Machine-learning estimates, not calculations

1. tetragonal CoPt(001)/tetragonal MnF₂(101): ML-predicted r2SCAN+rVV10 (remark: this method failed a lab check: work of separation) work of interfacial separation 1.1 J/m²